Estimates, from a fitted model

For each compound: ML-estimated bandgap [eV]; ML-estimated average volume per atom [Å^3]; ML-estimated formation energy [eV per atom]
BP0.97O0.03: 2.05 11.79 -0.56
Bi$_{2}$W$_{0.97}$S$_{0.03}$O$_{6}$: 2.85 13.75 -1.76
RbCr2.5Fe0.5Se5: 0.70 23.0 -0.83
K$_{0.15}$Li$_{0.85}$La$_{2}$IrO$_{6}$: 0.51 12.58 -2.60
Sr2Ga6SiTe2S11: 3.01 23.7 -1.15
Ga0.83Al0.17As0.079Sb0.921: 0.88 28.1 -0.25
Al$_{1.6}$Ga$_{1.4}$Si$_{0.0003}$N$_{3}$: 4.62 10.89 -1.23
Co$_{4}$O$_{3}$: 1.75 10.26 -1.04